Machine-learning estimates, not calculations

When W migration by the vacancy mechanism in Sc2O3 (Ia-3) (bixbyite, on Sc's site, paired with a vacancy of Sc, charge 0) is calculated with ML-DFT-r2SCAN, the migration barrier is 3.17 eV.
When a defect pair of Li replacing Zn and P replacing O (Li$_\text{Zn}$–P$_\text{O}$) in zincite (zinc oxide) is calculated with ML-predicted DFT-HSE06, the binding energy (Li$_\text{Zn}$[-1] + P$_\text{O}$[+1] ⇌ (Li$_\text{Zn}$-P$_\text{O}$)[0], isolated defects minus complex) is 0.97 eV.
We ran ML-predicted DFT-HSE06 on a defect pair of N replacing O and the Be vacancy (N$_\text{O}$–V$_\text{Be}$) in wurtzite beryllium oxide (P6$_3$mc) and found that its binding energy (N$_\text{O}$[-1] + V$_\text{Be}$[-2] ⇌ (N$_\text{O}$-V$_\text{Be}$)[-3], isolated defects minus complex) is -1.53 eV.
We ran ML-predicted DFT-HSE06 on Na on Hf's site next to Sc on Hf's site in monoclinic HfO2 (P21/c) (remark: shallow levels aren't counted) and found that its (0/-1) defect level above the top of the valence band is 0.88 eV.
When Lu migration by the vacancy mechanism in SiC (F-43m) (3C, on C's site, paired with a vacancy of C, charge -1) is calculated with surrogate DFT-r2SCAN, the migration barrier is 5.13 eV.
When a defect pair of the Cr interstitial and the Cu interstitial (Cr$_\text{i}$–Cu$_\text{i}$) in quartz (silica) (P3$_2$21) is calculated with ML-estimated DFT-HSE06, the binding energy (Cr$_\text{i}$[0] + Cu$_\text{i}$[-1] ⇌ (Cr$_\text{i}$-Cu$_\text{i}$)[-1], isolated defects minus complex) is 1.05 eV.
We ran estimated DFT-HSE06 on a defect pair of Fe replacing Ga and Mo replacing Ga (Fe$_\text{Ga}$–Mo$_\text{Ga}$) in β-gallium oxide (C2/m) and found that its binding energy (neutral pair from neutral constituents, isolated defects minus complex) is 0.1 eV.
When a defect pair of Ca replacing Ga and the O interstitial (Ca$_\text{Ga}$–O$_\text{i}$) in zinc-blende gallium arsenide (F$\bar{4}$3m) is calculated with ML-estimated DFT-HSE06, the binding energy (Ca$_\text{Ga}$[-1] + O$_\text{i}$[0] ⇌ (Ca$_\text{Ga}$-O$_\text{i}$)[-1], isolated defects minus complex) is 0.28 eV.
When a defect pair of Li replacing W and the C interstitial (Li$_\text{W}$–C$_\text{i}$) in 2H-tungsten diselenide (P6$_3$/mmc) is calculated with ML-estimated DFT-HSE06, the binding energy (neutral pair from neutral constituents, isolated defects minus complex) is 3.61 eV.
We ran ML-estimated DFT-r2SCAN on I$_\text{i}$ migration in rutile tin dioxide (P4$_2$/mnm) (charge state +1) and found that its migration barrier is 0.71 eV.
We ran ML-predicted DFT-HSE06 on P on Ge's site next to Sr on Ge's site in α-quartz GeO2 (P3121) and found that its binding energy (Fermi level at the conduction band minimum, isolated defects minus complex) is 1.73 eV.
When a defect pair of Ge replacing Al and Se replacing N (Ge$_\text{Al}$–Se$_\text{N}$) in wurtzite aluminum nitride (P6$_3$mc) is calculated with ML-estimated DFT-HSE06, the binding energy (Fermi level at the valence band maximum, isolated defects minus complex) is -0.63 eV.
When In$_\text{i}$ migration in tetragonal strontium titanate (I4/mcm) (charge state +1) is calculated with surrogate DFT-r2SCAN, the migration barrier is 1.05 eV.
When Fe migration by the interstitial mechanism in Si3N4 (P63/m) (β-phase, charge +2) is calculated with ML-predicted DFT-r2SCAN, the migration barrier is 0.35 eV.
We ran surrogate DFT-r2SCAN on Ar$_\text{i}$ migration in bixbyite yttrium oxide (Ia$\bar{3}$) (charge state 0) and found that its migration barrier is 1.35 eV.
We ran ML-predicted DFT-r2SCAN on interstitial vanadium diffusion in bulk 2H-molybdenum disulfide (P6$_3$/mmc) (charge state 0) and found that its migration barrier is 1.4 eV.